Within ML-r²SCAN+U on a learned potential's paths, calcium vacancy migration in CaMo(VO$_4$)$_2$ in P$\bar{1}$ (ion charge: 2, path: the easiest) is found to have an activation barrier for hopping of 2.1 eV.

Phosphorus vacancy migration in Zr$_2$AlP$_2$ in Cmmm (path: the easiest) was studied in ML-r²SCAN on a learned potential's paths, where its activation barrier for hopping equals 1.4 eV.

Migration of the cadmium interstitial in CdGeP$_2$ in I$\bar{4}$2d (ion charge: 2, path: the easiest) was studied in ML-HSE06 on a learned potential's paths, where its activation barrier for hopping equals 0.2 eV.

Mg migration by the interstitial mechanism in Mg3Ga2 in P4132 (path: the easiest) was studied in ML-r²SCAN on a learned potential's paths, where its activation barrier for hopping equals 0.1 eV.

Europium vacancy migration in Eu$_2$SiS$_4$ in P2$_1$/m (ion charge: 2, path: the easiest) was studied in ML-HSE06 on a learned potential's paths, where its activation barrier for hopping equals 1.1 eV.

Ca migration by the vacancy mechanism in CaBeSe2 in I-42d (charge: 2, path: the easiest) was studied in ML-r²SCAN on a learned potential's paths, where its activation barrier for hopping equals 0.6 eV.

Migration of the bismuth interstitial in BiCoMn$_2$O$_6$ in Pc (ion charge: 2, path: the easiest) was studied in ML-r²SCAN+U on a learned potential's paths, where its activation barrier for hopping equals 0.8 eV.

Cr migration by the vacancy mechanism in RbCr3Se3 in P63/m (charge: 2, path: the easiest) was studied in ML-r²SCAN on a learned potential's paths, where its activation barrier for hopping equals 1.3 eV.

Aluminum vacancy migration in Al$_2$(CN$_2$)$_3$ in R$\bar{3}$c (ion charge: 3, path: the easiest) was studied in ML-HSE06 on a learned potential's paths, where its activation barrier for hopping equals 1.7 eV.

Within ML-r²SCAN on a learned potential's paths, silicon vacancy migration in TiSi$_7$ in Im$\bar{3}$m (path: the easiest) is found to have an activation barrier for hopping of 0.3 eV.

Within ML-r²SCAN+rVV10 on a learned potential's paths, migration of the indium interstitial in ordered InSb$_{0.5}$P$_{0.5}$ in P$\bar{4}$m2 (path: the easiest) is found to have an activation barrier for hopping of 0.6 eV.

Zinc vacancy migration in Zn$_2$SnO$_4$ in Pbam (ion charge: 2, path: the easiest) was studied in ML-r²SCAN on a learned potential's paths, where its activation barrier for hopping equals 0.5 eV.

Gd migration by the vacancy mechanism in GdYO3 in Pnma (charge: 3, path: the easiest) was studied in ML-HSE06 on a learned potential's paths, where its activation barrier for hopping equals 3.2 eV.

Arsenic vacancy migration in AsAuO$_3$ in Pbcm (ion charge: 3, path: the easiest) was studied in ML-r²SCAN on a learned potential's paths, where its activation barrier for hopping equals 1.4 eV.

Migration of the tungsten interstitial in Sr$_4$W$_3$S$_7$ in Pbam (ion charge: 1, path: the easiest) was studied in ML-HSE06 on a learned potential's paths, where its activation barrier for hopping equals 1.1 eV.

Within ML-HSE06 on a learned potential's paths, migration of the O vacancy in LaBa3GeO5 in C2/m (ion charge: -2, path: the easiest) is found to have an activation barrier for hopping of 0.9 eV.